Provenance: each value below was estimated by a machine-learned model emulating the named method, and none was calculated or measured. Some random noise has been added.

Modelling one Ni atom in an interstitial position placed at the V (bcc)-on-Ge(001) interface (remark: an idealized interface) with ML-predicted r2SCAN, one finds that the best-site segregation energy (interface minus semiconductor interior) is -1.4 eV.
The segregation energy (best interface site versus semiconductor bulk, negative values favour pile-up) that ML-predicted r2SCAN assigns to an interstitial Pt atom sitting between the Hf4CuSi4 film and the Si(001) surface (remark: an idealized interface) is -2.77 eV.
The defect binding energy (pair and separate parts all uncharged, positive means bound) obtained with ML-predicted HSE06 for interstitial C and an extra Sc atom between lattice sites in adjacent positions in the SiGe, ordered as zinc blende (the real alloy is random) lattice is about 2.1 eV.
If you need the capture energy (drop in energy on adding one neutral interstitial to the neutral cluster) for a vacancy decorated with one C on adjacent substitutional sites in Ge with the Ni_i defect attached, ML-predicted HSE06 gives 3.36 eV.
For the Sc-on-C substitution in the first coordination shell of the C_i defect in diamond, the ML-predicted HSE06 neutral-pair binding energy (positive when the pair is more stable than its separate neutral parts) is 2.6 eV.
